Estimated by a model fitted to DFT

[ML-estimated HSE06] monoclinic HfO2, substitutional silicon on the hafnium sublattice beside substitutional boron on the hafnium sublattice (remark: shallow levels aren't counted): (+3/+2) level measured from the valence band maximum = 0.09 eV
[estimated HSE06] zinc-blende ZnTe, substitutional Ge on the Zn site in the first coordination shell of Mg occupying one Zn site (remark: shallow levels aren't counted): transition level above valence band (+2/0) = 0.84 eV
[ML-estimated HSE06] wurtzite GaN, Fe on Ga's site next to Hf on Ga's site (remark: shallow levels aren't counted): transition level above valence band (+1/0) = 2.14 eV
[estimated HSE06] HfZrO4 [Pc], single Ga atom replacing Hf adjacent to La on the Zr sublattice, an ordered alloy (remark: shallow levels aren't counted): E(-2/-4) − E_VBM = 5.45 eV
[surrogate HSE06] ZrSiO4 [I41/amd], Be at a Zr site paired with Li in place of one Si atom (remark: shallow levels aren't counted): -2/-3 thermodynamic level (from VBM) = 2.45 eV
[ML-predicted HSE06] β-Ga2O3, Al_Ga-Mo_Ga pair (remark: shallow levels aren't counted): +2/+1 level, VBM-referenced = 2.04 eV
[ML-HSE06] rhombohedral LaAlO3 [R-3c], In_La-Y_Al complex (remark: shallow levels aren't counted): +2/+1 level, VBM-referenced = 0.16 eV
[estimated HSE06] hexagonal La2O3 [P-3m1], Lu on La's site next to Te on O's site (remark: shallow levels aren't counted): ε(+4/+2) referenced to the valence band edge = 1.2 eV
[surrogate HSE06] MgO [Fm-3m], extra Mn atom between lattice sites in the first coordination shell of the Sc-on-Mg substitution (remark: shallow levels aren't counted): transition level above valence band (+3/+2) = 2.55 eV
[estimated HSE06] orthorhombic Si2N2O, nearest-neighbor pair of Y in place of one Si atom and a C atom occupying an O site (remark: shallow levels aren't counted): +2/+1 thermodynamic level (from VBM) = 1.01 eV
[ML-HSE06] Si-I, interstitial Li next to interstitial Na (remark: shallow levels aren't counted): location of ε(+2/0) above the valence band edge = 0.98 eV
[estimated HSE06] InGaZnO4 [P2/m], Ti on Zn's site next to interstitial Be, an ordered alloy (remark: shallow levels aren't counted): (+4/+2) level measured from the valence band maximum = 2.75 eV
[ML-HSE06] wurtzite AlN [P63mc], one O atom in place of a host N atom adjacent to one Cl atom in place of a host N atom (remark: shallow levels aren't counted): +3/+1 charge-state transition energy above the VBM = 3.8 eV
[ML-estimated HSE06] β-Si3N4, O on N's site next to interstitial Na (remark: shallow levels aren't counted): position of the +2/0 level above the VBM = 2.8 eV
[ML-predicted HSE06] 2H-MoS2, complex of the Cl_S substitutional defect and F substituting for S at nearest-neighbour separation (remark: shallow levels aren't counted): +2/+1 ionization level above the VBM = 0.22 eV
[estimated HSE06] cubic BAs [F-43m], vacancy on the B site beside substitutional Hf on the B sublattice (remark: shallow levels aren't counted): (+1/0) level measured from the valence band maximum = 0.22 eV
[ML-predicted HSE06] SiGe, ordered as zinc blende (the real alloy is random), Sn_Ge-V_Si pair (remark: shallow levels aren't counted): thermodynamic charge transition level (+1/0) from the valence band = 0.07 eV
[ML-predicted HSE06] hexagonal GeO2, one Fe atom in place of a host Ge atom and Y on the Ge sublattice on neighbouring sites (remark: shallow levels aren't counted): E(-1/-2) − E_VBM = 4.14 eV
[ML-predicted HSE06] zinc-blende GaAs, Mg occupying one Ga site and the Cu_Ga substitutional defect on neighbouring sites (remark: shallow levels aren't counted): E(-1/-2) − E_VBM = 0.43 eV
[ML-predicted HSE06] diamond, Ba in place of one C atom beside Al replacing a C atom (remark: shallow levels aren't counted): thermodynamic charge transition level (+3/+2) from the valence band = 0.05 eV
[surrogate HSE06] monoclinic ZrO2 [P21/c], Y-on-Zr substitution as a nearest neighbour of one Na atom in an interstitial position (remark: shallow levels aren't counted): transition level above valence band (+1/0) = 0.36 eV
[estimated HSE06] rutile SnO2, Ga_Sn substitution paired with Na substituting for Sn (remark: shallow levels aren't counted): -1/-2 ionization level above the VBM = 1.28 eV
[surrogate HSE06] 3C-SiC [F-43m], interstitial Mn atom next to the Ge-on-Si substitution (remark: shallow levels aren't counted): energy of the +2/+1 transition above the valence band top = 1.04 eV
[ML-predicted HSE06] α-Al2O3, Zn_Al-N_i pair (remark: shallow levels aren't counted): location of ε(+1/0) above the valence band edge = 2.06 eV
[estimated HSE06] low quartz (SiO2), Cu on Si's site next to Zr on Si's site (remark: shallow levels aren't counted): position of the +1/0 level above the VBM = 0.26 eV
[ML-HSE06] bulk 2H-WS2, interstitial C beside Se replacing a S atom (remark: shallow levels aren't counted): ε(+2/+1) referenced to the valence band edge = 0.44 eV
[ML-estimated HSE06] hafnon, HfSiO4, Cl_i-Hf_i complex (remark: shallow levels aren't counted): +2/+1 charge-state transition energy above the VBM = 4.2 eV
[ML-predicted HSE06] 2H-WSe2, V_W-C_i complex (remark: shallow levels aren't counted): thermodynamic charge transition level (+1/0) from the valence band = 0.15 eV
[surrogate HSE06] zinc-blende InP [F-43m], Ga on P's site next to Na on In's site (remark: shallow levels aren't counted): ε(0/-1) referenced to the valence band edge = 0.76 eV
[surrogate HSE] wurtzite BeO [P63mc], interstitial H next to interstitial vanadium (V, which isn't a vacancy) (remark: shallow levels aren't counted): transition level above valence band (-2/-4) = 9.53 eV
[estimated HSE06] CaF2 [Fm-3m], Se replacing a F atom beside N substituting for F (remark: shallow levels aren't counted): E(-1/-2) − E_VBM = 5.93 eV
[ML-predicted HSE06] rutile TiO2, Nb on Ti's site next to S on O's site (remark: shallow levels aren't counted): +1/0 level relative to the VBM = 3.09 eV